Estimates for ideal, clean interfaces

When cubic ZrRh₃(110) on cubic MgAg(110) is calculated with ML-r2SCAN+rVV10, the work of separation is 3.3 J/m².
When orthorhombic calcium sulfate (100) on cubic potassium oxide (110) is calculated with ML-r2SCAN+rVV10, the work of separation is 0.78 J/m².
We ran ML-r2SCAN+rVV10 on I4/mcm TiSb2(101) on I4/mmm TaNi2(001) and found that its work of separation is 3.07 J/m².
When Im-3m Cr(100) on I4/mmm VNi3(101) is calculated with ML-r2SCAN+rVV10, the work of separation is 4.45 J/m².
When orthorhombic dicalcium germanide (001) on silica(100) (I4̄2d) is calculated with ML-r2SCAN+rVV10, the work of separation is 3.09 J/m².
When cubic erbium antimonide (100) on orthorhombic Hf₃AlN(010) is calculated with ML-r2SCAN+rVV10, the work of separation is 2.34 J/m².
We ran ML-r2SCAN+rVV10 on hexagonal LaCu₂(0001) on cubic cesium tellurium chloride (111) (remark: this method failed a lab check: work of separation) and found that its work of separation is 2.23 J/m².
We ran ML-r2SCAN+rVV10 on P-6m2 ZrTe(10-10) on P6/mmm LaZn5(10-10) and found that its work of separation is 1.39 J/m².
When tetragonal Ta₄N₅(001) on cubic Mo₃Ga(100) is calculated with ML-r2SCAN+rVV10, the work of separation is 3.58 J/m².
We ran ML-r2SCAN+rVV10 on orthorhombic Nb₃B₄(001) on orthorhombic CaTi₂O₄(010) and found that its work of separation is 3.88 J/m².
When hexagonal praseodymium(0001) on hexagonal manganese telluride (101̄2) is calculated with ML-r2SCAN+rVV10 (remark: this method failed a lab check: work of separation), the work of separation is 1.51 J/m².
When P4/mmm FePd(101) on Fm-3m Co2FeGa(100) is calculated with ML-r2SCAN+rVV10, the work of separation is 3.66 J/m².
When cubic PrHg(100) on monoclinic Bi₂Se₃O₁₀(100) is calculated with ML-r2SCAN+rVV10 (remark: this method failed a lab check: work of separation), the work of separation is 5.08 J/m².
We ran ML-r2SCAN+rVV10 on C2/m Ni3Sn4(001) on P-3m1 CaZn2As2(10-11) (remark: this method failed a lab check: work of separation) and found that its work of separation is 0.91 J/m².
We ran ML-r2SCAN+rVV10 on cubic PrPt₂(100) on tetragonal scandium vanadate (101) (remark: this method failed a lab check: work of separation) and found that its work of separation is 1.88 J/m².
When cubic niobium(110) on orthorhombic CsCuO(110) is calculated with ML-r2SCAN+rVV10 (remark: this method failed a lab check: work of separation), the work of separation is 0.44 J/m².
When sodium(110)/C54-type titanium disilicide (010) is calculated with ML-r2SCAN+rVV10 (remark: this method has passed no lab check, and failed one on pairs that react), the work of separation is 1.19 J/m².
We ran ML-r2SCAN+rVV10 on tetragonal Zr₃Si(100) on cubic zinc aluminate (100) (remark: this method failed a lab check: work of separation) and found that its work of separation is 3.47 J/m².
When tetragonal barium hydride chloride (001) on orthorhombic AgCu₂PS₄(010) is calculated with ML-r2SCAN+rVV10, the work of separation is 0.32 J/m².
We ran ML-r2SCAN+rVV10 on P63/mcm Y5Si3(10-10) on Pm-3m YAg(110) and found that its work of separation is 2.43 J/m².
We ran ML-r2SCAN+rVV10 on hexagonal ruthenium(101̄1) on monoclinic HZO(001) [ferroelectric hafnia (100)] (remark: this method failed a lab check: work of separation) and found that its work of separation is 1.78 J/m².
We ran ML-r2SCAN+rVV10 on Imm2 Cu2SnTe3(101) on C2/m NbTe2(20-1) and found that its work of separation is 0.45 J/m².
We ran ML-r2SCAN+rVV10 on rhombohedral bismuth(0001) on cubic sodium oxide (110) (remark: this method failed a lab check: work of separation) and found that its work of separation is 0.47 J/m².
When I41/amd Sn(101) on P4/mmm FePt(101) is calculated with ML-r2SCAN+rVV10, the work of separation is 2.62 J/m².